Ag16InB15Se32 (No. 82) by ML-r2SCAN, quasi-harmonic to first order => mean linear thermal expansion at 300 K by r2SCAN 7.1 10⁻⁶/K
CrNb3S6 (No. 182) by ML-DFT (r2SCAN) => mean linear thermal expansion at 300 K 8.6 ppm/K
LaMn3AlN4 (P-1) by ML-r2SCAN, quasi-harmonic to first order => mean linear thermal expansion at 300 K by r2SCAN 8.4 10⁻⁶/K
Ca2Si (No. 216) by ML-DFT (r2SCAN) => mean linear thermal expansion at 300 K 12.1 ppm/K
CuCdIn4 (No. 124) by ML-DFT (r2SCAN) => mean linear thermal expansion at 300 K 23.0 ppm/K
BeO (P42/mnm) by ML-r2SCAN, quasi-harmonic to first order => mean linear thermal expansion at 300 K by r2SCAN 4.7 10⁻⁶/K
Na2TaNbTe4 (No. 59) by ML-DFT (r2SCAN) => mean linear thermal expansion at 300 K 15.8 ppm/K
Ca6Nd2URu3S18 (P-3) by ML-r2SCAN+rVV10, quasi-harmonic to first order => mean linear thermal expansion at 300 K by r2SCAN 11.5 10⁻⁶/K
Ge3Te4 (No. 139) by ML-r2SCAN, quasi-harmonic to first order => mean linear thermal expansion at 300 K by r2SCAN 18.9 10⁻⁶/K
PbSiC2 (No. 156) by ML-DFT (r2SCAN) => mean linear thermal expansion at 300 K 5.2 ppm/K
C7H5ON (No. 4) by ML-DFT (r2SCAN) => mean linear thermal expansion at 300 K 20.5 ppm/K
Sr10Bi4O3 (No. 139) by ML-r2SCAN+rVV10, quasi-harmonic to first order => mean linear thermal expansion at 300 K by r2SCAN 17.9 10⁻⁶/K
LaNdTiCuS5 (No. 82) by ML-r2SCAN+rVV10, quasi-harmonic to first order => mean linear thermal expansion at 300 K by r2SCAN 12.1 10⁻⁶/K
Hf4Si2Ge2B2Te5 (No. 160) by ML-DFT (r2SCAN) => mean linear thermal expansion at 300 K 9.4 ppm/K
Mn4BiP2Au2 (No. 12) by ML-DFT (r2SCAN) => mean linear thermal expansion at 300 K 17.1 ppm/K
CaZr4O9 (No. 85) by ML-r2SCAN+U => mean linear thermal expansion at 300 K 10.2 ppm/K